Estimated by a model fitted to DFT

| Crystal | Case | Functional | Migration barrier [eV] |
|---|---|---|---|
| monoclinic HfO2 | S interstitial migration, neutral | ML-predicted r2SCAN meta-GGA | 1.82 |